{"formula": "TcIn₃Na₃O₈", "sg": "R-3m", "xc": "ML-r²SCAN", "gap slope with pressure [meV/GPa]": 13}
{"formula": "CeMgCuSnO6", "sg": "P4mm", "xc": "ML-r²SCAN+U", "gap slope with pressure [meV/GPa]": 1}
{"formula": "Cu₄H₄IBr₃O₄", "sg": "P1", "xc": "ML-r²SCAN+rVV10", "gap slope with pressure [meV/GPa]": 1}
{"formula": "CdTiO₃ (cadmium metatitanate)", "sg": "Cc", "xc": "ML-r²SCAN", "gap slope with pressure [meV/GPa]": 6}
{"formula": "La5Ac3O12", "sg": "Pmn21", "xc": "ML-r²SCAN", "gap slope with pressure [meV/GPa]": 2}
{"formula": "HgCrVTaSr₂O₉", "sg": "P1", "xc": "ML-r²SCAN+U", "gap slope with pressure [meV/GPa]": -15}
{"formula": "Ba₃MgCa₂Te₆", "sg": "C2/m", "xc": "ML-r²SCAN+rVV10", "gap slope with pressure [meV/GPa]": -64}
{"formula": "C₁₄H₁₂N₂S₆Zn", "sg": "C2/c", "xc": "ML-r²SCAN+rVV10", "gap slope with pressure [meV/GPa]": -59}